Learned estimates of DFT results for real and hypothetical materials.

Q: What does ML-r²SCAN+rVV10 give for double-layer PdTeS (remark: this method failed a lab check)?
A: The work of adhesion is 0.546 J/m².

Task: estimate the ML-r²SCAN+rVV10 result for double-layer PbBr2 (remark: this method failed a lab check).
Answer: work of adhesion 0.200 J/m²

Task: estimate the ML-r²SCAN+rVV10 result for double-layer AgNH3I (remark: this method failed a lab check).
Answer: work of adhesion 0.303 J/m²

Q: What does ML-r²SCAN+rVV10 give for bilayer ThSe3 (remark: this method failed a lab check)?
A: The work of adhesion is 0.277 J/m².

Q: What does ML-r²SCAN+rVV10 give for double-layer MoCu2Te4 (remark: this method failed a lab check)?
A: The work of adhesion is 0.344 J/m².

Task: estimate the ML-r²SCAN+rVV10 result for bilayer Y2GeI2 (space group 166) (remark: this method failed a lab check).
Answer: work of adhesion 0.218 J/m²

Q: What does ML-r²SCAN+rVV10 give for double-layer YOBr (remark: this method failed a lab check)?
A: The work of adhesion is 0.242 J/m².

Q: What does ML-r²SCAN+rVV10 give for bilayer Mg2Tl2Se5 (remark: this method failed a lab check)?
A: The work of adhesion is 0.284 J/m².

Q: What does ML-r²SCAN+rVV10 give for double-layer Ni3S4 (remark: this method failed a lab check)?
A: The work of adhesion is 0.483 J/m².

Task: estimate the ML-r²SCAN+rVV10 result for bilayer LuOCl (remark: this method failed a lab check).
Answer: work of adhesion 0.295 J/m²

Q: What does ML-r²SCAN+rVV10 give for double-layer AlAsO3 (remark: this method failed a lab check)?
A: The work of adhesion is 0.338 J/m².

Task: estimate the ML-r²SCAN+rVV10 result for bilayer Mn2Ga2S5 (remark: this method failed a lab check).
Answer: work of adhesion 0.273 J/m²